Estimates, from a fitted model

# ML-estimated band gap E_g [eV]; ML-estimated highest zone-centre phonon frequency [THz]
Ca3Ge0.9Si0.1O: 0.81 12
Ca3Si0.29Ge0.71O: 0.82 12
Cc AgInTeS: 1.34 9.3
Cs2P2S6: 3.03 18
Ba2MnAg1.767K0.093Se2O2: 1.22 12
SrAlGaS4: 4.22 15
Cd4GeS6Co0.0043Mn0.0008: 2.50 11
Ag0.85K0.15CNO: 3.77 61
CdRuS3 (cadmium ruthenium sulfide): 0.70 12
Al5H7Se: 2.66 51
CsBH4C4O6: 4.78 98
GeBr1.94I0.06: 3.03 6.9
SrTi0.25Zr0.75N2 (strontium titanium zirconium nitride): 1.67 22
P21/c BaBi2O4: 2.95 19
SrGa2Si3C5: 2.16 28
Sr2Ga2Se5 (strontium gallium selenide): 2.44 8.7
Na4Nb2Se8.8S2.2: 1.76 11
Na2TiI6O18: 3.41 26
Rb3LiTiS4 (rubidium lithium titanium sulfide): 3.00 15
Ga4Bi3S10: 1.84 12
Mn0.9Mg0.1CuSH: 2.12 35
Be5SiGe4Sb6P4: 1.01 18
Na3In3Hg2Te8 (sodium indium mercury telluride): 1.23 5.8
Cs3Zr2P4.8Y0.2S18: 2.69 19
NaEr(SbSe3)2: 1.11 7.0
DyH3 (dysprosium hydride): 2.55 45
TmH3 (thulium hydride): 2.47 46
Rb2In0.03Sn0.97I5.97 (rubidium indium tin iodide): 1.31 5.2
Al0.67Ga0.33N (aluminum gallium nitride): 4.92 23
Sr3Sb0.9As0.1N (Pm-3m, No. 221): 1.13 8.4
YbTbSe3 (ytterbium terbium selenide): 1.36 6.0
CuIn0.7Ga0.3Se2 (copper indium gallium selenide): 1.15 7.2